Crystal  Symmetry  Theory  Formation energy [eV per atom]
Sr2Pd3In  P-6m2  ML-r²SCAN  -0.65
Cs7Cu2Se2  Imm2  ML-r²SCAN  -0.54
Mn6Nb2CoNi9  R-3m  ML-r²SCAN  -0.20
K3IF2  P21/m  ML-r²SCAN+rVV10  -2.55
ScIrGa3  Pm-3m  ML-r²SCAN  -0.66
PdGeSe6  P-1  ML-r²SCAN+rVV10  -0.16
K3Bi2  C2/c  ML-r²SCAN+rVV10  -0.49
ScAsO3  R3m  ML-r²SCAN+rVV10  -2.59